Machine-learned estimates follow: all values approximate what the named method would give, and none is a calculation or measurement. Some random noise has been added.

ML-predicted r2SCAN+rVV10 predicts the relaxed work of adhesion for CaZrO3(001) (orthorhombic perovskite structure) covered first with Cr at an areal density of 9.8 nm^-2 and then with W(110) (remark: this method failed a lab check: a work of adhesion's change between two substrates) to be about 1.9 J/m2.
Our ML-predicted HSE06 estimate of the defect-defect binding energy for the Si-on-Te substitution in the first coordination shell of the Se-on-Te substitution in CdTe (remark: all defects neutral) is -0.1 eV.
Checked the ML-predicted r2SCAN+rVV10 relaxed work of separation (impurity left on the energetically preferred surface) for an overlayer of Au(001) on Al-ended Nb2AlC(0001) (211 MAX structure) with 3.0 B atoms per square nanometre at the buried interface (remark: this method has passed no lab check, and failed one on pairs that react) and got 3.0 J/m2.
ML-predicted HSE06 puts the pair binding strength (energy by which the neutral pair lies below its separate neutral constituents) for a pair of adjacent defects in HfO2 (Pca21) comprising interstitial Mn and a single As atom replacing O at 3.33 eV.
At the ML-predicted r2SCAN level, the film-substrate work of separation (including relaxation, with the impurity remaining on the surface where it is more stable) for the Cd(0001)/CaO(110) (rock salt structure) interface with Zr at 0.53 monolayer coverage (remark: not checked against measurements) is about 1.9 J/m².
Density functional theory with ML-predicted r2SCAN puts the interfacial segregation energy for Mg at a site normally held by Si located at the Si(001)/Cr3Ga boundary (remark: an idealized interface) at about -3.24 eV.
Note that the ML-predicted HSE06 pair stabilization energy (energy saved by combining two neutral defects into a neutral complex) for an interstitial Fe atom with W at a site normally held by Ge as its nearest neighbour in SiGe (F-43m) is 1.4 eV.
We consider substitutional Te at the interface that Si(111) forms with ZrGe (FeB type) (remark: an idealized interface), for which the ML-predicted r2SCAN best-site segregation energy is about -1.79 eV.
For the relaxed separation work of an overlayer of Co(0001) on PtCoO2(01-12) (delafossite structure) with S at 4.3 atoms per nm² at the buried interface (remark: not checked against measurements), ML-predicted r2SCAN yields 1.0 J/m2.
ML-predicted r2SCAN segregation energy (final minus initial energy as the dopant leaves the semiconductor interior for the best interface site) for the ErBi/Si(111) heterointerface hosting a single Sn atom replacing Si (remark: an idealized interface): -0.3 eV.
Note on one O atom in an interstitial position as a nearest neighbour of interstitial Zr in silicon: complex binding energy (sum of the two neutral formation energies minus that of the neutral pair) with ML-predicted HSE06 is 0.8 eV.
For a system consisting of an overlayer of RuAl(110) on NaCl(110) (rock salt structure) with 12.8 C atoms per square nanometre at the buried interface (remark: not checked against measurements), the ML-predicted r2SCAN work of separation (relaxed, with the impurity staying on whichever surface gives the lower energy) is 0.1 J/m².
If ML-predicted r2SCAN is used for a substitutional N atom at the interface between ErS and Si(111) (remark: an idealized interface), the resulting energy of segregation (dopant at the optimal interface site minus dopant in the semiconductor) is -1.7 eV.
The ML-predicted r2SCAN value of the best-site segregation energy for one Be atom in place of a host Si atom at the amorphous Y0.8Sr0.2O1.4/Si(001) interface (remark: an idealized interface; a learned potential made the glass) is -0.8 eV.
Next is LaCu2 (relaxed from COD 1524225) on Si(001) with an extra Li atom between lattice sites at the interface (remark: an idealized interface), where ML-predicted r2SCAN puts the segregation energy at about -1.04 eV.
Density functional theory with ML-predicted r2SCAN puts the segregation energy (negative when the best interface site is more stable than a site inside the semiconductor) for interstitial F at the Sr (fcc)/Si(110) interface (remark: an idealized interface) at -4.58 eV.
Entry for the complex formed when the W interstitial joins the vacancy-dopant cluster NV in silicon: ML-predicted HSE06 interstitial trapping energy (energy before capture minus energy after, neutral charge states throughout) = 3.3 eV.
